Q: What does ML-r²SCAN give for trigonal Sr24MnZr5O36(11-20) (P-3, #147)?
A: The VBM depth below vacuum is 3.79 eV.

Task: estimate the ML-r²SCAN result for the (100) surface of orthorhombic AlSe(SeH) (Pnma, #62).
Answer: VBM depth below vacuum 6.20 eV